ML-r2SCAN+rVV10 predicts that Ga3Ba2BBr16 in No. 13 has an energy separation between the two lowest conduction bands of 0.07 eV.
ML-HSE06 gives YCd14CuO16 in No. 47 an electronic polarizability α_e of 49.4 Å³ per formula unit.